According to ML-r2SCAN, CaIr₄Al (Cmmm) has a ΔH_f of -0.50 eV per atom.
At the ML-r2SCAN level, Be3Si on amorphous HfSiO4 with 2 O/nm² between them (remark: a learned potential made the glass; this method failed a lab check) shows a Φ_m,eff of 3.92 eV.
According to ML-r2SCAN, KGaPoS (Cc) has a hole effective mass of 0.60 mₑ.
According to ML-r2SCAN, Na₅Ca₃SbN (P4mm) has a predicted band gap of 0.00 eV.
According to ML-r2SCAN+rVV10, P42/mnm MgF2(101) on P4/nmm PrOBr(001) (remark: this method failed a lab check) has a separation work of 0.27 J m-2.
According to ML-HSE06, O on the F site (O_F) in BaTaF₇ (Pa3̄) (remark: further charges may be stable) has a (+1/0) thermodynamic transition level above the valence band edge of 1.95 eV.
According to ML-HSE06, O on the As site (O_As) in BeGa₄As₄S (R3m) (remark: further charges may be stable) has a (0/-1) thermodynamic transition level above the valence band edge of 0.76 eV.
At the ML-r2SCAN+rVV10 level, amorphous Al53La30Ba17 oxynitride with 32% N (remark: a learned potential made the glass) shows a ΔE_form of -2.68 eV per atom.
At the ML model of a dielectric-dependent hybrid+SOC level, the KNbO₃/CaGe₀.₂₅Ti₀.₇₅O₃ heterojunction, strained to Ba₀.₅Sr₀.₅HfO₃ (001) (remark: this method failed a lab check) shows a CBO (CaTi₀.₇₅Ge₀.₂₅O₃ − KNbO₃) of 0.62 eV.
According to ML-r2SCAN with HSE06 band edges, Hf₃Si₂ in contact with 4H-SiC(0001̄) (remark: this method failed a lab check) has an electron injection barrier of 1.09 eV.
At the ML-r2SCAN level, Ba2SrSi2 (P4/mbm) shows a ΔH_f of -0.40 eV per atom.
At the ML-r2SCAN with hybrid band edges level, amorphous Dy2O3 on InP (remark: a learned potential made the glass; this method failed a lab check; 4f levels left out) shows an electron injection barrier of 2.18 eV.
According to ML-HSE06, C₁₀H₂₂Cl₆Al₂S₂ (P1̄) has a predicted band gap of 6.22 eV.
At the ML-r2SCAN+rVV10 with HSE06 band edges level, Ir on the Mg site (Ir_Mg) in ordered MgTe₀.₂S₀.₈ (I4̄m2) (growth conditions giving the lowest defect formation energy) (remark: further charges may be stable) shows a defect formation enthalpy with the Fermi energy at midgap of 2.46 eV.
At the ML-r2SCAN+rVV10 level, FrSn₂Cl₅ (I4/mcm) shows a ΔH_f of -1.54 eV per atom.
At the ML-r2SCAN+rVV10 level, a-HfO₂-TiO₂-MgO (34 mol% TiO₂ and 11 mol% MgO, balance HfO₂) (remark: a learned potential made the glass) shows an elastic modulus of 138 GPa.
At the ML-r2SCAN with HSE06's shift level, amorphous Ba69Zr23Bi8 oxide (remark: a learned potential made the glass; this method failed a lab check) shows a predicted band gap energy by the Tauc method of 3.80 eV.
At the ML-r2SCAN level, Sr₂InFe₃O₈ (R3m) (for T = 300 K) shows a lattice thermal conductivity without isotope scattering of 3.02 W m⁻¹ K⁻¹.
At the ML-r2SCAN+rVV10 with HSE06 band edges level, SrTe(100) [Fm3̄m] with a Mg(101̄0) [P6₃/mmc] overlayer (remark: this method failed a lab check) shows an electron injection barrier of 0.49 eV.
According to ML-r2SCAN, Li₂CuPSe₄ (I4̄) has an electronic part of the relative permittivity at the r²SCAN level of 6.39.
According to ML-r2SCAN, Y₄Co₂InGe₄ (C2/m) has an ω_p of 1.89 eV.
At the ML-r2SCAN level, Sr6Ca9PbO16 (P-1) (temperature: 300) shows a κ_L (avg., isotopically pure, 300 K, r2SCAN-BTE) of 3.7 W m⁻¹ K⁻¹.
At the ML-r2SCAN level, In₄Au₅Ga₂ (P2/m) shows a predicted band gap of 0.00 eV.
According to ML-r2SCAN, BaSrTa2N2 (P2/m) has a ΔH_f of -0.86 eV per atom.
At the ML-r2SCAN+rVV10 level, the (101̄0) facet of Tm (P6₃/mmc) shows an E_surf of 1.30 J m-2.
At the ML-r2SCAN level, RbSr₂SbO₅ (Immm) shows a hole effective mass of 3.7 mₑ.
At the ML-r2SCAN with HSE06's shift level, a-Ge₇S₁₇Sb₆₉Te₇ (remark: a learned potential made the glass; this method failed a lab check) shows a predicted band gap energy by the Tauc method of 0.27 eV.
At the ML-r2SCAN+rVV10 level, amorphous Fe59B27Si14 oxide (remark: a learned potential made the glass) shows an elastic modulus of 70 GPa.
According to ML-r2SCAN+rVV10, the Sn(100)–Sb₂O₃(100) interface (remark: this method failed a lab check) has an ideal work of separation (W_sep) of 0.23 J m-2.
According to ML-HSE06+SOC, the GaSb/Al₀.₁₂₅Ga₀.₈₇₅As₀.₁₂₅Sb₀.₈₇₅ heterojunction, strained to GaSb (001) (remark: this method failed a lab check) has a CBO (Al₀.₁₂₅Ga₀.₈₇₅As₀.₁₂₅Sb₀.₈₇₅ − GaSb) of -0.07 eV.
According to ML-r2SCAN, Rb₂GdGaSi₄O₁₂ (R3) (temperature: 300) has a κ_L (avg., isotopically pure, 300 K, r2SCAN-BTE) of 2.10 W m⁻¹ K⁻¹.
According to ML-RPBE, the (0001) facet of Sr₂Zr₆Sc₃Al₁₃Ir₂ (P6̄m2) has a DFT-RPBE adsorption energy E_ads of H of -0.70 eV.